Surrogate-model predictions

cubic BeSe(100)/cubic SrO(100)
functional: ML-estimated r²SCAN+rVV10
W_sep: 1.7 J/m2

hexagonal Ti₃Al(0001)/cubic BaMoO₃(111)
functional: ML-estimated r²SCAN+rVV10
W_sep: 3.2 J/m2

orthorhombic YGe(001)/rhombohedral TlBiS₂(0001)
functional: ML-estimated r²SCAN+rVV10
remark: this method failed a lab check: work of separation
W_sep: 0.7 J/m2

I4/m Zr5Te4(110) on R-3m KLaS2(10-14)
functional: ML-estimated r²SCAN+rVV10
remark: this method failed a lab check: work of separation
W_sep: 0.5 J/m2

hexagonal NiSb(0001)/cubic CoSi(111)
functional: ML-estimated r²SCAN+rVV10
W_sep: 3.6 J/m2

tetragonal MoSi₂(001)/hexagonal YB₂(112̄0)
functional: ML-estimated r²SCAN+rVV10
W_sep: 2.9 J/m2

orthorhombic Si₂N₂O(110)/SiO₂(110) [I4̄2d]
functional: ML-estimated r²SCAN+rVV10
W_sep: 4.1 J/m2

cubic Ag(111)/rhombohedral CaSnF₆(112̄0)
functional: ML-estimated r²SCAN+rVV10
remark: this method failed a lab check: work of separation
W_sep: 0.5 J/m2

CuZn(110) on Sn-ended Ti2SnC(0001) (211 MAX structure)
functional: ML-estimated r²SCAN+rVV10
remark: this method has passed no lab check, and failed one on pairs that react
W_sep: 1.9 J/m2

tetragonal PaAs₂(001)/tetragonal Sr₃Ti₂O₇(001)
functional: ML-estimated r²SCAN+rVV10
remark: this method failed a lab check: work of separation
W_sep: 1.1 J/m2

Be(0001) on SrF2(110) (fluorite structure)
functional: ML-estimated r²SCAN+rVV10
remark: this method failed a lab check: a work of adhesion's change between two substrates
W_sep: 0.3 J/m2

cubic Ta(110)/cubic GaAs(111)B
functional: ML-estimated r²SCAN+rVV10
remark: this method failed a lab check: work of separation
W_sep: 3.1 J/m2

I-4 ZnIn2Se4(001) on I-42d MgGeAs2(100)
functional: ML-estimated r²SCAN+rVV10
W_sep: 1.6 J/m2

cubic TiN(100)/monoclinic Hf₂Te(100)
functional: ML-estimated r²SCAN+rVV10
W_sep: 1.6 J/m2

hexagonal MnAs(101̄1)/orthorhombic InVO₄(010)
functional: ML-estimated r²SCAN+rVV10
remark: this method failed a lab check: work of separation
W_sep: 1.2 J/m2

tetragonal MgF₂(100)/trigonal Ho₂O₂Se(011̄1)
functional: ML-estimated r²SCAN+rVV10
W_sep: 0.7 J/m2